Surrogate-model predictions

surrogate r²SCAN+rVV10 gives a film of cubic CaS(100) on orthorhombic Ca₂Ge(001) a work of separation per unit area of 0.75 J m⁻².

surrogate r²SCAN+rVV10 gives a film of cubic ZrRu(111) on hexagonal Mg(10-11) a work of separation per unit area of 3.18 J m⁻².

surrogate r²SCAN+rVV10 gives a film of cubic V₃Ge(100) on cubic Ag₂O(100) (remark: this method failed a lab check: work of separation) a work of separation per unit area of 4.32 J m⁻².

surrogate r²SCAN+rVV10 gives a film of trigonal SiTe₂(10-10) on monoclinic LuTaO₄(010) (remark: this method failed a lab check: work of separation) a work of separation per unit area of 0.29 J m⁻².

surrogate r²SCAN+rVV10 gives a film of tetragonal Cu₂CdGeTe₄(001) on tetragonal CdZnTe₂(100) [zincblende (110)] a work of separation per unit area of 0.36 J m⁻².

surrogate r²SCAN+rVV10 predicts that a film of orthorhombic YGe₃(010) on tetragonal CuGaSe₂(101) (remark: this method failed a lab check: work of separation) has a work of separation per unit area of 1.69 J m⁻².

surrogate r²SCAN+rVV10 gives GeO₂(100) (rutile type) with a Pt₃Sn(111) overlayer (remark: this method failed a lab check: a work of adhesion's change between two substrates) an interface separation energy of 0.54 J m⁻².

surrogate r²SCAN+rVV10 gives a film of orthorhombic Zr₃AlN(001) on tetragonal Bi₂O₂Se(103) (remark: this method failed a lab check: work of separation) a work of separation per unit area of 2.8 J m⁻².

surrogate r²SCAN+rVV10 gives a film of hexagonal LiO(10-10) on hexagonal AlN(10-10) a work of separation per unit area of 1.24 J m⁻².

surrogate r²SCAN+rVV10 predicts that delafossite-structured PtCoO₂(01−12) with a Mg(0001) overlayer (remark: this method has passed no lab check, and failed one on pairs that react) has an interface separation energy of 2.65 J m⁻².

surrogate r²SCAN+rVV10 predicts that a film of tetragonal NiF₂(100) on orthorhombic KO(010) has a work of separation per unit area of 0.48 J m⁻².

surrogate r²SCAN+rVV10 predicts that a film of orthorhombic GdScO₃(001) on cubic InSb(110) has a work of separation per unit area of 0.65 J m⁻².